Bi₂W₄O₁₅ in P2₁/c, monoclinic | ML-HSE06 | optical permittivity ε_opt: 4.81
RbSn2(AsO4)3 in R-3c | ML-r2SCAN | electronic part of the relative permittivity at the r²SCAN level: 2.97
Cs5Ti2Ga5Te12S2 in I-4m2 | ML-r2SCAN and r2SCAN+rVV10 | optical permittivity ε_opt: 6.43
CsTlSn₂S₃ in C2, monoclinic | ML-r2SCAN+rVV10 and HSE06 | optical permittivity ε_opt: 6.43
Tl₂VP₇N₁₄ in Pmn2₁, orthorhombic | ML-HSE06 | optical permittivity ε_opt: 4.79
LiCa₂Sc₄SbO₁₁ in C2/m, monoclinic | ML-HSE06 | optical permittivity ε_opt: 3.49
RbCl in I4₁/acd, tetragonal | ML-r2SCAN and r2SCAN+rVV10 | optical permittivity ε_opt: 2.33
InCrTaO₇ in P3, trigonal | ML-r2SCAN | electronic part of the relative permittivity at the r²SCAN level: 4.42
Ca₉Ta₂V₄O₂₄ in P-42m, tetragonal | ML-r2SCAN | optical permittivity ε_opt: 3.56
Tl₆SeCl₄ in P4/mnc, tetragonal | ML-r2SCAN and r2SCAN+rVV10 | optical permittivity ε_opt: 6.23
Ba₆Sr₂WO₁₁ in C2, monoclinic | ML-HSE06 | optical permittivity ε_opt: 3.63
K3YBi4O9 in P213 | ML-HSE06 | optical permittivity ε_opt: 3.80
SrLa₂Ti₄O₁₂ in Amm2, orthorhombic | ML-HSE06 | optical permittivity ε_opt: 5.03
Lu2V2O7 in Fd-3m | ML-PBEsol+U | optical permittivity ε_opt: 7.24
Ca₃Ga₂O₆ in P2₁/c, monoclinic | ML-HSE06 | optical permittivity ε_opt: 3.14
La2Ti2O5S2 in I4/mmm | ML-r2SCAN | optical permittivity ε_opt: 6.22